Learned estimates of DFT results for possibly hypothetical materials (not simulated directly)

ZrSiS/single-layer PtTe2 junction
functional: ML-r²SCAN+rVV10
Wad (unrelaxed): 0.3 J/m^2